Estimated by a model fitted to DFT

ML-r²SCAN+rVV10 predicts that cubic TaIr$_{3}$(111)/tetragonal SnO$_{2}$(101) (remark: this method failed a lab check: work of separation) has a work of separation of 3.11 J/m².
ML-r²SCAN+rVV10 gives trigonal Ti$_{3}$O(10$\bar{1}$1)/cubic K$_{3}$AuO(110) (remark: this method failed a lab check: work of separation) a work of separation of 1.96 J/m².